Rough figures, taken from calculations and perturbed at random.

Method: approximate r²SCAN; property: migration barrier (in all three dimensions); structure: diffusion of Pt-site vanadium via Pt vacancies in platinum (No. 225, fcc) (remark: In r2SCAN the guest polarises the host, so that the supercell has 14 Bohr magnetons at the lowest form, and 4 at the saddle); value: 1.40 eV.
For reference, the approximate HSE segregation energy (from the interior of Si0.5Ge0.5) for Sb substituting for Ge or Si at the Si<sub>0.5</sub>Ge<sub>0.5</sub>/Si(001) heterointerface (1.69×10¹⁴ per cm²) (remark: the alloy is an ordered stand-in) is -0.02 eV.
We consider Te substituting for Ge or Si at the Si<sub>0.75</sub>Ge<sub>0.25</sub>/Si(110) heterointerface (1.19×10¹⁴ per cm²) (remark: the alloy is an ordered stand-in), for which the approximate HSE segregation energy (from the interior of Si) is -0.09 eV.
Here the conduction offset (film less substrate) for Tl2PtCl6(100) [Fm-3m] on LiO(10-12) [P6_3/mmc] is given by approximate r²SCAN+rVV10 with HSE06 band edges as -2.96 eV.
Next is P in W at 900 K, where approximate r²SCAN puts the segregation energy at the deepest site at about -2.9 eV.
Within approximate HSE, the binding energy (positive if they attract) (between neutral defects) for Be on Ga's site next to F on N's site in wurtzite GaN (P63mc) comes to about 3.7 eV.
Note on a vertical PbO/SiH heterostructure of monolayers (remark: this method failed a lab check: barrier for holes): hole barrier from the lower sheet into the upper with approximate r²SCAN+rVV10 with HSE06 band edges is -0.28 eV.
Applied to a Ca substitutional on Al complexed with a Hf substitutional on Al in alpha-aluminum(III) oxide, approximate r²SCAN gives the binding energy (positive if they attract) (Ca_Al(-1) + Hf_Al(-1) → Ca_Al–Hf_Al(-2)) as about 0.33 eV.
The table lists the approximate r²SCAN+rVV10 with HSE06 band edges hole barrier from the lower sheet into the upper for a vertical GaSe/PtSe<sub>2</sub> heterostructure of monolayers (remark: this method failed a lab check: barrier for holes) as about 0.41 eV.
For a system consisting of a Si substitutional on Al complexed with a Zn substitutional on Al in wurtzite aluminium nitride, the approximate HSE binding energy (positive if they attract) (between neutral defects) is about 5.0 eV.
